Estimates for ideal, clean interfaces

1. film of Ti5Al2C3 (0001) (R-3m) on SrTe (100) (Fm-3m): ML-r2SCAN+rVV10 (remark: this method failed a lab check: work of separation) work of separation 1.23 J/m²
2. CuZn (110) on Si2N2O (010) (sinoite structure): ML-r2SCAN+rVV10 (remark: this method failed its lab check) work of separation 1.79 J/m²
3. CuAu (101) on ZrSiO4 (101) (zircon structure): ML-r2SCAN+rVV10 (remark: this method failed a lab check: a work of adhesion's change between two substrates) work of separation 1 J/m²
4. film of RuO2 (100) (P42/mnm) on Ti2AlN (0001) (P63/mmc): ML-r2SCAN+rVV10 work of separation 6.2 J/m²